Rough figures, taken from calculations and perturbed at random

compound	system	theory	fixed-charge binding energy for Cd_Ga(0) + S_N(+1) → Cd_Ga–S_N(+1) [eV]
wurtzite GaN	Cd on the Ga site paired with a S_N substitution	approximate HSE06	0.61